Surrogate-model predictions

Calculations on Li on Sr's site next to Si on Sr's site in tetragonal SrTiO3 (I4/mcm) with ML-predicted HSE06 yield a binding energy of the complex (positive = bound) for Li_Sr′ + Si_Sr^{×} -> (Li_Sr-Si_Sr)′ of 0.1 eV.
With estimated HSE06, we obtain for Sr on Zr's site next to W on Zr's site in monoclinic ZrO2 (P21/c) a binding energy of the complex (positive = bound) for Fermi level at the host's own trapped hole's level of 0.07 eV.
With surrogate HSE06, we obtain for the In–Ga complex (In_La–Ga_Al) in rhombohedral lanthanum aluminate (R-3c) a binding energy of the complex (positive = bound) for neutral defects of 0.07 eV.
Calculations on the Cu–S complex (Cu_i–S_Si) in diamond cubic silicon with ML-predicted HSE06 yield a binding energy of the complex (positive = bound) for S_Si^{×} + Cu_i^{•} -> (S_Si-Cu_i)^{•} of 0.94 eV.